These notes report only estimates from a machine-learned model of what the named methods would give, not calculations or measurements. Some random noise has been added.

When the B-on-Si substitution at an interface site in the Pb/Si(100) stack (remark: an idealized interface) is treated with ML-DFT-r2SCAN, the interface segregation energy (referenced to the dopant inside the semiconductor, negative if the best interface site attracts it) is -0.3 eV.
If you need the binding energy (positive if they attract) (between neutral defects) for Pd on Ca's site next to interstitial F in CaF2 (Fm-3m), ML-DFT-HSE06 gives about 6.4 eV.
System: a complex of a Si-on-As substitution and interstitial Mo in cubic gallium(III) arsenide; functional: ML-DFT-HSE06; binding energy (positive if they attract) (between neutral defects): 1.60 eV.
Method: ML-DFT-r2SCAN; property: relaxed work of separation (impurity left on the energetically preferred surface); structure: a layer of Ir(111) on a substrate of SrF2(110) with 8.5 atoms/nm² of B sandwiched between them (remark: not checked against measurements); value: about 1.3 J m-2.
The entry for Y substituting for Si neighboring C substituting for O in hafnon (hafnium orthosilicate) records the ML-DFT-HSE06 complex binding energy for neutral pair from neutral constituents (positive if bound) as 2.4 eV.
Based on ML-DFT-HSE06, the binding energy (positive if they attract) (between neutral defects) for a vacancy of Si next to interstitial Ti in diamond cubic Si (Fd-3m) is estimated at 2.8 eV.
The short answer is that the ML-DFT-r2SCAN interfacial dopant segregation energy for the Te-on-Si substitution at an interface site in the HfIr3/Si(100) stack (remark: an idealized interface) is about -1.6 eV.
